Neural-network predictions for real and hypothetical materials (not calculations):

With ML-r2SCAN with hybrid band edges, we obtain for amorphous Ta0.8Sr0.2O1.6N0.4 on GaN (remark: a learned potential made the glass; this method failed a lab check) an electron tunneling barrier of 1.1 eV.
Calculations on the amorphous Y0.7Ti0.3O1.2N0.3/InP heterojunction with ML-r2SCAN with hybrid band edges (remark: a learned potential made the glass; this method failed a lab check) yield an electron tunneling barrier of 2.0 eV.
Calculations on the amorphous Nd2O3/monolayer WS2 heterojunction with ML-r2SCAN with hybrid band edges (remark: a learned potential made the glass; this method failed a lab check; 4f levels left out) yield an electron tunneling barrier of 3.1 eV.
With ML-r2SCAN with hybrid band edges, we obtain for amorphous Ti0.7Be0.3O1.7 on Ge (remark: a learned potential made the glass; this method failed a lab check) an electron tunneling barrier of 1.3 eV.
Calculations on the amorphous Ti0.6In0.4O1.8/GaN heterojunction with ML-r2SCAN with hybrid band edges (remark: a learned potential made the glass; this method failed a lab check) yield an electron tunneling barrier of 0.4 eV.
With ML-r2SCAN with hybrid band edges, we obtain for amorphous Ti0.7Ga0.3O1.85 on 4H-SiC (remark: a learned potential made the glass; this method failed a lab check) an electron tunneling barrier of -0.2 eV.
With ML-r2SCAN with hybrid band edges, we obtain for amorphous Si0.7Hf0.3O2 on monolayer WS2 (remark: a learned potential made the glass; this method failed a lab check) an electron tunneling barrier of 2.4 eV.
With ML-r2SCAN with hybrid band edges, we obtain for the amorphous Si0.9Hf0.1O1.22N0.52/GaN heterojunction (remark: a learned potential made the glass; this method failed a lab check) an electron tunneling barrier of 3.1 eV.
Calculations on the amorphous TbPO4/4H-SiC heterojunction with ML-r2SCAN with hybrid band edges (remark: a learned potential made the glass; this method failed a lab check; 4f levels left out) yield an electron tunneling barrier of 2.7 eV.
Calculations on the amorphous TiZnNb3/4H-SiC heterojunction with ML-r2SCAN with hybrid band edges (remark: a learned potential made the glass; this method failed a lab check) yield an electron tunneling barrier of 0.1 eV.
Calculations on the amorphous Ta0.8Sc0.2O2.3/Si heterojunction with ML-r2SCAN with hybrid band edges (remark: a learned potential made the glass; this method failed a lab check) yield an electron tunneling barrier of 0.8 eV.
Calculations on amorphous HoPrO3 on AlGaAs2 with ML-r2SCAN with hybrid band edges (remark: a learned potential made the glass; this method failed a lab check; 4f levels left out) yield an electron tunneling barrier of 1.1 eV.
With ML-r2SCAN with hybrid band edges, we obtain for the amorphous LaO1.29N0.14/GaN heterojunction (remark: a learned potential made the glass; this method failed a lab check) an electron tunneling barrier of 1.2 eV.
With ML-r2SCAN with hybrid band edges, we obtain for the amorphous Hf0.6Ge0.4O2/GaN heterojunction (remark: a learned potential made the glass; this method failed a lab check) an electron tunneling barrier of 1.7 eV.
Calculations on the amorphous Zr0.6Ge0.4O2/4H-SiC heterojunction with ML-r2SCAN with hybrid band edges (remark: a learned potential made the glass; this method failed a lab check) yield an electron tunneling barrier of 0.6 eV.
With ML-r2SCAN with hybrid band edges, we obtain for the amorphous Ga0.5Si0.5O1.5N0.17/Ga2AsSb heterojunction (remark: a learned potential made the glass; this method failed a lab check) an electron tunneling barrier of 1.8 eV.
Calculations on amorphous La0.6Al0.4O1.09N0.27 on Si with ML-r2SCAN with hybrid band edges (remark: a learned potential made the glass; this method failed a lab check) yield an electron tunneling barrier of 1.5 eV.
Calculations on the amorphous Ga0.6Nd0.4O1.5/4H-SiC heterojunction with ML-r2SCAN with hybrid band edges (remark: a learned potential made the glass; this method failed a lab check; 4f levels left out) yield an electron tunneling barrier of -0.3 eV.
Calculations on amorphous Sc0.8Si0.2O1.6 on 4H-SiC with ML-r2SCAN with hybrid band edges (remark: a learned potential made the glass; this method failed a lab check) yield an electron tunneling barrier of 1.1 eV.
With ML-r2SCAN with hybrid band edges, we obtain for amorphous Pr0.6Zn0.4O1.8N0.2 on GaN (remark: a learned potential made the glass; this method failed a lab check; 4f levels left out) an electron tunneling barrier of 1.1 eV.
Calculations on the amorphous Zr0.9Ca0.1O1.9/GaN heterojunction with ML-r2SCAN with hybrid band edges (remark: a learned potential made the glass; this method failed a lab check) yield an electron tunneling barrier of 1.4 eV.
With ML-r2SCAN with hybrid band edges, we obtain for the amorphous Be0.9Lu0.1O0.64N0.27/InGaP2 heterojunction (remark: a learned potential made the glass; this method failed a lab check) an electron tunneling barrier of 2.6 eV.
With ML-r2SCAN with hybrid band edges, we obtain for the amorphous P0.6Hf0.4O2.3/monolayer WS2 heterojunction (remark: a learned potential made the glass; this method failed a lab check) an electron tunneling barrier of 2.3 eV.
With ML-r2SCAN with hybrid band edges, we obtain for the amorphous Mg0.8P0.2O1.3/GaN heterojunction (remark: a learned potential made the glass; this method failed a lab check) an electron tunneling barrier of 2.2 eV.
With ML-r2SCAN with hybrid band edges, we obtain for amorphous Ta0.7Ca0.3O1.25N0.53 on monolayer WSe2 (remark: a learned potential made the glass; this method failed a lab check) an electron tunneling barrier of 0.9 eV.
With ML-r2SCAN with hybrid band edges, we obtain for the amorphous SrO0.61N0.26/InSb heterojunction (remark: a learned potential made the glass; this method failed a lab check) an electron tunneling barrier of 1.5 eV.
Calculations on the amorphous Si0.8Y0.2O1.9/4H-SiC heterojunction with ML-r2SCAN with hybrid band edges (remark: a learned potential made the glass; this method failed a lab check) yield an electron tunneling barrier of 2.4 eV.
Calculations on the amorphous Ge0.6Sr0.4O1.6/GaN heterojunction with ML-r2SCAN with hybrid band edges (remark: a learned potential made the glass; this method failed a lab check) yield an electron tunneling barrier of 1.3 eV.
Calculations on the amorphous GaTmO3/4H-SiC heterojunction with ML-r2SCAN with hybrid band edges (remark: a learned potential made the glass; this method failed a lab check; 4f levels left out) yield an electron tunneling barrier of -0.3 eV.
Calculations on the amorphous Pr0.6B0.4O1.5/GaN heterojunction with ML-r2SCAN with hybrid band edges (remark: a learned potential made the glass; this method failed a lab check; 4f levels left out) yield an electron tunneling barrier of 2.3 eV.
With ML-r2SCAN with hybrid band edges, we obtain for amorphous Si0.6Be0.4O1.6 on monolayer WS2 (remark: a learned potential made the glass; this method failed a lab check) an electron tunneling barrier of 2.8 eV.